Estimates, from a fitted model

# ML-estimated direct gap [eV]; ML-estimated formation enthalpy [eV per atom]; ML-estimated average volume per atom [Å³ per atom]; ML-estimated heat conductivity [W/(m K)]
RbLaZnTe₃ is 2.01 -1.3 36.3 0.81
Hg₃Sb₂Se₂Cl₁₂ is 3.27 -0.76 28.0 0.422
MgSi2CoO6 is 3.90 -2.8 10.27 5.1
Sr3As2 is 1.38 -1.2 32.3 1.51
Ca₀.₉Tl₀.₁S is 4.15 -2.3 23.6 3.68
Y₂W₃O₁₂ (yttrium tungstate) is 5.15 -2.8 16.74 2.81
YbNi₂O₄ is 1.65 -2.1 10.65 4.61
AlCuHg₂Te₄ is 0.69 -0.31 29.8 1.06
La₂ScN₃ is 1.36 -1.7 16.12 3.30
Gd₁.₂Fe₀.₈O₃ is 2.56 -3.0 12.33 4.22
Tl₄Ni₃Te₃O₁₄ is 2.88 -1.1 15.08 1.82
SnGe₃As₃ is 0.68 -0.04 23.0 4.36
Sn₀.₆Ge₀.₄S (Pnma) is 1.37 -0.47 23.0 0.99
BaTiN₂ (P4/nmm) is 1.80 -1.5 16.11 5.3
LaMoN₃ is 1.91 -1.0 12.87 7.6
Ge₀.₅Sn₀.₅Se is 0.99 -0.38 24.9 0.97